Surrogate-model predictions

compound & theory & remark & work of separation [J/m²] \\
\hline
C2/m NbAs2(20-1) on Pbca ZnAs(001) & ML-predicted r2SCAN+rVV10 & this method failed a lab check: work of separation & 1.2 \\
Zr(0001)/IrGe4(0001) stack & ML-predicted r2SCAN+rVV10 & - & 3.9 \\